Compound, Symmetry, Case, Theory, Remark, Result
CoGa2Se4, I-4, "neutral vacant Ga site, Ga-rich limit", ML-r2SCAN+rVV10, -, formation energy 3.53 eV
YScO2Se, P2_1/m, Ti incorporated on the Y sublattice, ML-r2SCAN with HSE06 band edges, further charges may be stable, donor level (+1/0) above Ev 1.84 eV